Surrogate-model predictions

Ti substituting for Ga beside Ti at a Ga site in wurtzite GaN was studied in estimated HSE06, where its complex binding energy with E_F at mid-gap equals -0.4 eV.

A P atom occupying a Hf site paired with S substituting for O in monoclinic HfO2 was studied in estimated HSE06 (remark: shallow levels aren't counted), where its transition level below conduction band (+3/+1) equals 3.86 eV.